Rough figures, taken from calculations and perturbed at random.

For the interfacial segregation energy (Si bulk reference) of the Ge/Si(110) heterojunction with Sn on an interfacial Ge or Si site (2D concentration of 1.59×10¹⁴ atoms per cm²), approximate r2SCAN yields about 0.01 eV.
The work of adhesion W_adh for rigid separation obtained with approximate r2SCAN+rVV10 for 1L-PbI2/Hf(0001) (remark: the sheet didn't stay whole) is 3.1 J/m².
Using approximate r2SCAN, we find that the Arrhenius activation energy for diffusion for migration of the Ti_Nb–V_Nb pair in bcc niobium is about 2.13 eV.
[approximate r2SCAN+rVV10] The work of adhesion W_adh for rigid separation for 1L-MoSSe (S side down)/Sb(01-12) is 0.7 J/m².
Modelling a complex of Ge replacing Si and Hf replacing Si in beta-silicon nitride (P63/m, No. 176) with approximate r2SCAN, one finds that the pairing energy for Ge_Si^-2 + Hf_Si^0 → (Ge_Si–Hf_Si)^-2 (isolated defects minus complex) is about 0.49 eV.
Note that the approximate HSE06 pairing energy for neutral pair from neutral constituents (isolated defects minus complex) for O on P's site next to Sn on In's site in zinc-blende InP (F-43m) is 1.10 eV.
According to approximate HSE06, the pairing energy for neutral pair from neutral constituents (isolated defects minus complex) for a complex of C replacing As and Si replacing As in cubic boron arsenide (F-43m, No. 216) equals about -0.37 eV.
At the approximate r2SCAN level, the E(Si site, bulk Si0.5Ge0.5) − E(main interface site) for a substitutional B impurity (Ge or Si site) at the Si0.5Ge0.5-on-Si(111) interface (2D concentration of 1.95×10¹⁴ atoms per cm²) (remark: the alloy is an ordered stand-in) is -0.01 eV.
The approximate r2SCAN data give the lowest site segregation energy ΔE_seg for H in the W matrix (T = 700 K) as -1.11 eV.
The Schottky barrier height for electrons obtained with approximate r2SCAN+rVV10 with HSE06 band edges for a hexagonal MoP(10-11) contact to orthorhombic Ag2GeO3(011) (remark: this method failed a lab check: a barrier's change between two metals on one substrate) is -0.10 eV.
